1. a-Si–La–Zr–B–O–N (19.4 at.% Si, 13.7 at.% La, 3 at.% Zr, 1.9 at.% B, 49.6 at.% O and 12.4 at.% N): ML-r²SCAN with HSE06's shift (remark: a learned potential made the glass; this method failed a lab check) predicted Tauc bandgap E_g 4.57 eV
2. Sc2TeS (R-3m), (10-14) surface: ML-r2SCAN work function Φ 3.06 eV
3. Li₂IrZn₈ (P4/mmm): ML-r2SCAN E_f -0.18 eV per atom
4. a-In–Sn–Hf–O (29.9 at.% In, 4.2 at.% Sn, 4.2 at.% Hf and 61.7 at.% O): ML-r²SCAN+rVV10 (remark: a learned potential made the glass) formation energy per atom (E_form) -2.02 eV per atom
5. Bi₂Te₃ (C2/m): ML-r²SCAN+rVV10 E_f -0.18 eV per atom
6. TlBC₃ClF₉ (P2₁3), neutral Tl-site vacancy, at the Tl-rich extreme: ML-r2SCAN defect formation energy 4.00 eV
7. C₉H₁₄Br₅Cu₂N (P1̄): ML-r²SCAN+rVV10 hole effective mass m_p* 9.3 m_0
8. C₁₁H₇N₅ (010) (Cc): ML-r²SCAN+rVV10 ionization potential 5.90 eV
9. amorphous Hf0.7Ge0.3O2 on 4H-SiC: ML-r²SCAN with hybrid band edges (remark: a learned potential made the glass; this method failed a lab check) conduction-band offset ΔE_c (barrier for electrons) 0.83 eV
10. a-Si–Nb–La–O–N (16.2 at.% Si, 10.1 at.% Nb, 7.4 at.% La, 61.7 at.% O and 4.6 at.% N): ML-r2SCAN (remark: a learned potential made the glass) low-frequency dielectric constant 12.8
11. RbBa₆SrAs₃Te₃ (134̄1) (R3): ML-r²SCAN+rVV10 surface energy γ 0.60 J/m2
12. C₁₅H₁₆N₂OS (P2₁): ML-r²SCAN+rVV10 hole effective mass m_p* 9.3 m_0
13. Cs₂PtC₂(101̄0) (P3̄m1) on InSb(110) (F4̄3m): ML-r²SCAN+rVV10 with HSE06 band edges E_v(Cs₂PtC₂) - E_v(InSb) 0.63 eV
14. a-Hf–Ga–O (23.6 at.% Hf, 11.6 at.% Ga and 64.7 at.% O): ML-r²SCAN with HSE06's shift (remark: a learned potential made the glass; this method failed a lab check) predicted Tauc bandgap E_g 5.19 eV
15. crystalline Hf3Lu on amorphous HfO2: ML-r2SCAN (remark: a learned potential made the glass; this method failed a lab check) Φ_m,eff 3.46 eV
16. La₂Ni₃Si₅ (Ibam): ML-r2SCAN resistivity ρ at 300 K 31.5 μΩ cm